Surrogate-model predictions

cubic HoTl(110) on top of hexagonal CdS(112̄0) by surrogate r2SCAN+rVV10 (remark: this method failed a lab check: work of separation) -> ideal work of separation (W_sep) 1.4 J/m²
B-terminated ScB₂(0001) with an Y(0001) overlayer by surrogate r2SCAN+rVV10 (remark: this method has passed no lab check, and failed one on pairs that react) -> separation work 5.3 J/m²
bcc V(111) on top of tetragonal BaNb₇O₉(001) by surrogate r2SCAN+rVV10 -> ideal work of separation (W_sep) 2.6 J/m²
tetragonal Sn(110) on top of hexagonal Pt₂Si₃(0001) by surrogate r2SCAN+rVV10 -> ideal work of separation (W_sep) 1.9 J/m²